Learned estimates of DFT results for materials that may not exist (not simulated directly):

With ML-r²SCAN+rVV10 with HSE06 band edges, we obtain for the CaNb₂O₆(100)/orthorhombic BiVO₄(010) interface a VBO (film − the substrate) of 0.80 eV.

With ML-r²SCAN+rVV10 with HSE06 band edges, we obtain for Fm-3m CaTe(100) on P63/mmc InSe(0001) a VBO (film − the substrate) of 1.00 eV.